Machine-learning estimates for possibly hypothetical materials (not calculations).

Calculations on Al2Zn3SeO5 (R3) with ML-r²SCAN yield an IR intensity of the most intense mode of 1648 km/mol.
Calculations on CaAl2O7Gd2 (R-3c) with ML-r²SCAN yield an IR intensity of the most intense mode of 2430 km/mol.
With ML-r2SCAN+U and HSE06, we obtain for RuAgF5 (C2/c) an IR intensity of the most intense mode of 776 km/mol.
With ML-r²SCAN, we obtain for Sr9Al3As2PO9 (P63/mmc) an IR intensity of the most intense mode of 3590 km/mol.
Calculations on Zn2SrAs2 (I4/mcm) with ML-r²SCAN yield an IR intensity of the most intense mode of 727 km/mol.
Calculations on KTaGeB4Se7 (I-4) with ML-r²SCAN yield an IR intensity of the most intense mode of 828 km/mol.
With ML-r2SCAN+U and HSE06, we obtain for Ca2FeRu2O6 (P-1) an IR intensity of the most intense mode of 1654 km/mol.
Calculations on NaRbGeO3 (Pna2_1) with ML-r²SCAN yield an IR intensity of the most intense mode of 408 km/mol.
Calculations on NbTaAg6O8 (P-4m2) with ML-r2SCAN+rVV10 and r2SCAN yield an IR intensity of the most intense mode of 3334 km/mol.
With ML-r²SCAN, we obtain for NaUO6P (P-1) an IR intensity of the most intense mode of 1569 km/mol.
Calculations on MoNa2SeSO2 (C2/c) with ML-r2SCAN+rVV10 and r2SCAN yield an IR intensity of the most intense mode of 778 km/mol.
Calculations on Fe2CuKS4 (Cc) with ML-r²SCAN yield an IR intensity of the most intense mode of 386 km/mol.
Calculations on C6H6KLiO7 (P-1) with ML-r2SCAN+rVV10 and HSE06 yield an IR intensity of the most intense mode of 2612 km/mol.
With ML-r²SCAN, we obtain for K3SiF7 (P2/c) an IR intensity of the most intense mode of 568 km/mol.
With ML-r²SCAN, we obtain for SnScLi4F9 (P-1) an IR intensity of the most intense mode of 771 km/mol.
Calculations on LaCoO3 (R-3) with ML-r2SCAN+U and HSE06 yield an IR intensity of the most intense mode of 1379 km/mol.
With ML-r²SCAN, we obtain for Bi2Si2O7 (C2/m) an IR intensity of the most intense mode of 3027 km/mol.
Calculations on Cu4Nb7TaO22 (P2_1/c) with ML-PBEsol+U yield an IR intensity of the most intense mode of 6491 km/mol.
With ML-r2SCAN+rVV10 and r2SCAN, we obtain for Ge3C2Se4O12 (I4_1md) an IR intensity of the most intense mode of 4158 km/mol.
Calculations on CsTa2Si2Te8Ir3 (P-1) with ML-r²SCAN yield an IR intensity of the most intense mode of 358 km/mol.
With ML-r²SCAN, we obtain for SrAs2O6 (P-31m) an IR intensity of the most intense mode of 2878 km/mol.
With ML-r2SCAN+rVV10 and r2SCAN, we obtain for WK2O2S2 (C2/c) an IR intensity of the most intense mode of 701 km/mol.
With ML-r²SCAN, we obtain for W2SnO6 (C2/c) an IR intensity of the most intense mode of 2227 km/mol.
Calculations on Hf2CaO2N2 (R3c) with ML-r²SCAN yield an IR intensity of the most intense mode of 3335 km/mol.
Calculations on AlGaInSb3 (Imm2) with ML-r2SCAN+rVV10 and r2SCAN yield an IR intensity of the most intense mode of 231 km/mol.
Calculations on ZnV3O13P3 (P2_1/m) with ML-r2SCAN+U and HSE06 yield an IR intensity of the most intense mode of 2849 km/mol.
Calculations on V2Ni3Cl9 (P6_3/mmc) with ML-r2SCAN+U+rVV10 and HSE06 yield an IR intensity of the most intense mode of 592 km/mol.
With ML-r²SCAN, we obtain for Ba3Hg3SO14As2 (Cmc2_1) an IR intensity of the most intense mode of 1632 km/mol.
With ML-r²SCAN, we obtain for Rb3B12H12Br (R-3m) an IR intensity of the most intense mode of 1958 km/mol.
With ML-r2SCAN+rVV10 and r2SCAN, we obtain for AgInZnMgS4 (Pc) an IR intensity of the most intense mode of 368 km/mol.
With ML-r²SCAN, we obtain for Ag4TiO4 (P42/n) an IR intensity of the most intense mode of 2180 km/mol.
Calculations on BiCsSiO4 (C222_1) with ML-r²SCAN yield an IR intensity of the most intense mode of 1186 km/mol.